# Approximate values from a learned model for possibly hypothetical materials (not calculations)

## Ca8Pt2RhScZn3 (space group Cmcm)
ML-r²SCAN results
reflectivity (450 nm): 47 %

## Li3NbV2 (space group P4/mmm)
ML-r²SCAN results
reflectivity (450 nm): 55 %

## Cu11GaSiTi7 (space group I4/mmm)
ML-r²SCAN results
reflectivity (450 nm): 46 %

## PdRhSn (space group Pnma)
ML-r²SCAN results
reflectivity (450 nm): 46 %

## IrMg3Ti (space group P1)
ML-r²SCAN results
reflectivity (450 nm): 53 %

## SrLa4Te5 (space group C2/m)
ML-r²SCAN+rVV10 results
reflectivity (450 nm): 15 %

## P4Pt4TaTi2 (space group Pm)
ML-r²SCAN results
reflectivity (450 nm): 48 %

## Cu4P4Ti3 (space group Pm)
ML-r²SCAN results
reflectivity (450 nm): 46 %